Surrogate-model predictions

Crystal & Theory & Remark & Work of separation [J/m²] \\
\hline
film of ZrGe (001) on Ti9Se2 (100) & ML-predicted r2SCAN+rVV10 & - & 3.3 \\
film of Al (110) on Bi2S3 (100) & ML-predicted r2SCAN+rVV10 & this method failed a lab check: work of separation & 0.7 \\
film of Nb3Se4 (10-10) on HoN (100) & ML-predicted r2SCAN+rVV10 & this method failed a lab check: work of separation & 1.5 \\
F-43m GaP(110) on C2221 Y3TaO7(100) & ML-predicted r2SCAN+rVV10 & - & 0.9 \\
film of Sc3InN (100) on BaSe (100) & ML-predicted r2SCAN+rVV10 & this method failed a lab check: work of separation & 1.2 \\
film of BaAg2 (112) on YH2 (111) & ML-predicted r2SCAN+rVV10 & - & 1 \\
film of tetragonal BaTiO3 (110) on Al2TiO5 (010) & ML-predicted r2SCAN+rVV10 & - & 1.4 \\
Fm-3m VN(100) on R-3m Ba3Nb2O8(01-12) & ML-predicted r2SCAN+rVV10 & this method failed a lab check: work of separation & 0.6 \\
Co (0001) on top of MgAl2O4 (001) (spinel type) & ML-predicted r2SCAN+rVV10 & this method failed a lab check: a work of adhesion's change between two substrates & 1 \\
film of MoC (10-10) on VB2 (10-11) & ML-predicted r2SCAN+rVV10 & - & 4.1 \\
Sb (0001) on top of WSi2 (101) (molybdenum disilicide type) & ML-predicted r2SCAN+rVV10 & this method has passed no lab check, and failed one on pairs that react & 1.2 \\
film of ZrW2 (100) on NbTe2 (20-1) & ML-predicted r2SCAN+rVV10 & - & 2.2 \\